crystalline Mo$_{3}$AlC$_{4}$ on top of a-Al$_{2}$O$_{3}$, with 7 interfacial O atoms per nm²
functional: ML-r2SCAN
remark: a learned potential made the glass; this method failed a lab check
effective metal work function: 4.61 eV

crystalline HfNbN$_{2}$ on top of a-SiO$_{2}$
functional: ML-r2SCAN
remark: a learned potential made the glass; this method failed a lab check
effective metal work function: 4.70 eV

AuPt on amorphous ZrO2
functional: ML-r2SCAN
remark: a learned potential made the glass; this method failed a lab check
effective metal work function: 5.02 eV

Co$_{3}$Ni on top of a-HfSiO$_{4}$, with 4.5 interfacial O atoms per nm²
functional: ML-r2SCAN
remark: a learned potential made the glass; this method failed a lab check
effective metal work function: 5.28 eV

largely disordered Al$_{3}$Ru on top of a-ZrO$_{2}$
functional: ML-r2SCAN
remark: a learned potential made the glass; this method failed a lab check
effective metal work function: 3.61 eV

crystalline V$_{3}$Pt on top of a-Al$_{2}$O$_{3}$, with 4.5 interfacial O atoms per nm²
functional: ML-r2SCAN
remark: a learned potential made the glass; this method failed a lab check
effective metal work function: 4.26 eV

LuTi on top of a-ZrO$_{2}$, with 4.5 interfacial O atoms per nm²
functional: ML-r2SCAN
remark: a learned potential made the glass; this method failed a lab check
effective metal work function: 3.47 eV

largely disordered PbTa on amorphous HfO2 with 4.5 O/nm² between them
functional: ML-r2SCAN
remark: a learned potential made the glass; this method failed a lab check
effective metal work function: 4.16 eV

La$_{3}$Mg on top of a-Al$_{2}$O$_{3}$, with 2 interfacial O atoms per nm²
functional: ML-r2SCAN
remark: a learned potential made the glass; this method failed a lab check
effective metal work function: 3.29 eV

largely disordered Ni$_{3}$Zr on top of a-HfSiO$_{4}$, with 2 interfacial O atoms per nm²
functional: ML-r2SCAN
remark: a learned potential made the glass; this method failed a lab check
effective metal work function: 4.24 eV

Al$_{3}$Mn on top of a-ZrO$_{2}$
functional: ML-r2SCAN
remark: a learned potential made the glass; this method failed a lab check
effective metal work function: 3.61 eV

PtTi on amorphous HfO2
functional: ML-r2SCAN
remark: a learned potential made the glass; this method failed a lab check
effective metal work function: 3.77 eV